According to ML-r2SCAN+rVV10 with HSE06 band edges, the Hf(0001)–1L-phosphorene interface (remark: this method failed a lab check) has a ΦBn of 0.79 eV.

At the ML-r2SCAN+rVV10 with HSE06 band edges level, the Pd(111)–1L-BiOI interface (remark: this method failed a lab check) shows a ΦBn of -0.24 eV.